Machine-learning estimates, not calculations

wurtzite GaN (P63mc), Hf on Ga's site next to Sn on Ga's site by ML-estimated HSE06 (remark: shallow levels aren't counted) → transition level ε(2+/+) measured from the VBM 3.09 eV
hexagonal germanium oxide, Zr–P defect pair (Zr(Ge)–P(Ge)) by estimated HSE06 (remark: shallow levels aren't counted) → transition level ε(+/−) measured from the VBM 4.97 eV
α-aluminium oxide, Ti–Ta defect pair (Ti(Al)–Ta(Al)) by ML-predicted HSE06 → pairing energy (positive means attraction) for (Ta(Al)–Ti(Al))²⁺ from Ta(Al)²⁺ + Ti(Al)⁰ 0.19 eV
ZrSiO4 (I41/amd), Cu on Zr's site next to N on O's site by ML-HSE06 → pairing energy (positive means attraction) for (Cu(Zr)–N(O))⁰ from Cu(Zr)⁻ + N(O)⁺ 2.4 eV
InP (indium(III) phosphide), Re–Ge defect pair (Re(In)–Ge(In)) by ML-predicted HSE06 (remark: shallow levels aren't counted) → transition level ε(2+/+) measured down from the CBM 0.58 eV
ZnO (P63mc), As migration by the interstitial mechanism, wurtzite, charge +1 by estimated HSE06 → migration barrier 0.89 eV
zinc-blende GaAs (F-43m), Ca on Ga's site next to Cu on Ga's site by surrogate HSE06 → pairing energy (positive means attraction) for (Ca(Ga)–Cu(Ga))⁻ from Ca(Ga)⁻ + Cu(Ga)⁰ 0.16 eV
cubic indium sesquioxide, Ni–Si defect pair (Niᵢ–Si(In)) by surrogate HSE06 → pairing energy (positive means attraction) for (Si(In)–Niᵢ)²⁺ from Si(In)⁺ + Niᵢ⁺ 0.21 eV
2H-tungsten disulphide (P6₃/mmc), vacancy–Na defect pair (V(S)–Na(W)) by estimated HSE06 → pairing energy (positive means attraction) for Fermi energy at the valence band edge 1.5 eV
HfZrO₄ (hafnium zirconate) (Pc), La–Ca defect pair (La(Zr)–Ca(Zr)), ordered alloy phase by estimated HSE06 (remark: shallow levels aren't counted) → transition level ε(2+/+) measured from the VBM 0.38 eV
AlAs (aluminium arsenide), Cu–C defect pair (Cu(Al)–C(Al)) by estimated HSE06 → pairing energy (positive means attraction) for (C(Al)–Cu(Al))⁺ from C(Al)⁺ + Cu(Al)⁰ 0.36 eV
4H-carborundum, N–Be defect pair (N(C)–Be(C)) by ML-estimated HSE06 → pairing energy (positive means attraction) for neutral defects 3.1 eV
LiTaO₃ (lithium metatantalate) (R3c), Baᵢ diffusion, rhombohedral, +2 charge state by ML-estimated HSE06 → migration barrier 2.31 eV
h-boron nitride (P6₃/mmc), O–As defect pair (Oᵢ–As(N)) by ML-estimated HSE06 → pairing energy (positive means attraction) for Fermi energy at the valence band edge 2.87 eV
rutile (titania), Zn–Sn defect pair (Zn(Ti)–Sn(Ti)) by ML-HSE06 → pairing energy (positive means attraction) for (Sn(Ti)–Zn(Ti))⁺ from Sn(Ti)⁰ + Zn(Ti)⁺ 0.08 eV
zinc-blende ZnSe (F-43m), Ti on Zn's site next to interstitial Cu by ML-HSE06 → pairing energy (positive means attraction) for (Ti(Zn)–Cuᵢ)²⁺ from Ti(Zn)⁺ + Cuᵢ⁺ -0.19 eV
LaAlO3 (R-3c), Pd migration by the interstitial mechanism, rhombohedral, charge 0 by estimated r2SCAN → migration barrier 1.16 eV
CdTe (cadmium(II) telluride), V(Te)-mediated F(Te) diffusion, +3 charge state by ML-estimated HSE06 → migration barrier 1.1 eV
cubic yttrium(III) oxide (Ia-3), Zn–C defect pair (Zn(Y)–C(O)) by ML-predicted HSE06 → pairing energy (positive means attraction) for (C(O)–Zn(Y))²⁻ from C(O)⁻ + Zn(Y)⁻ 0.69 eV
ZrN (Fm-3m), In migration by the vacancy mechanism, rock-salt, on Zr's site, paired with a vacancy of Zr by ML-predicted r2SCAN → migration barrier 3.56 eV
monoclinic gallia, W–P defect pair (W(Ga)–P(O)) by ML-estimated HSE06 (remark: shallow levels aren't counted) → transition level ε(7+/6+) measured from the VBM 0.6 eV
MgO (Fm-3m), Cl migration by the interstitial mechanism, rock-salt, charge +1 by ML-predicted HSE06 → migration barrier 1.43 eV
WSe₂ (tungsten(IV) selenide) (P6₃/mmc), Laᵢ diffusion, bulk 2H, +3 charge state by surrogate r2SCAN → migration barrier 1.61 eV
TiN (Fm-3m), Cl migration by the vacancy mechanism, rock-salt, on N's site, paired with a vacancy of N by ML-estimated r2SCAN → migration barrier 3.63 eV
m-hafnium dioxide, Sc–Be defect pair (Sc(Hf)–Be(Hf)) by estimated HSE06 → pairing energy (positive means attraction) for (Be(Hf)–Sc(Hf))³⁻ from Be(Hf)²⁻ + Sc(Hf)⁻ -0.24 eV
monoclinic zirconium oxide, S–Cd defect pair (S(O)–Cd(Zr)) by estimated HSE06 → pairing energy (positive means attraction) for (Cd(Zr)–S(O))⁰ from Cd(Zr)²⁻ + S(O)²⁺ 1.79 eV
wurtzite AlN (P63mc), Ba on Al's site next to Ge on Al's site by ML-HSE06 (remark: shallow levels aren't counted) → donor ionization energy (+/0) 4.42 eV
cubic diamond (carbon), Si–Bi defect pair (Si(C)–Bi(C)) by surrogate HSE06 → pairing energy (positive means attraction) for Fermi energy at mid-gap -1.71 eV
Ge (germanium), Li–Pt defect pair (Liᵢ–Pt(Ge)) by estimated HSE06 (remark: shallow levels aren't counted) → transition level ε(+/0) measured from the VBM 0.19 eV
Si₃N₄ (trisilicon tetranitride) (P6₃/m), Scᵢ diffusion, β-phase, +1 charge state by estimated r2SCAN → migration barrier 0.38 eV
TiSi₂ (titanium disilicide) (Fddd), V(Ti)-mediated B(Ti) diffusion, C54 by surrogate r2SCAN → migration barrier 2.99 eV
GaP (gallium(III) phosphide), Nᵢ diffusion, +2 charge state by ML-predicted r2SCAN → migration barrier 1.49 eV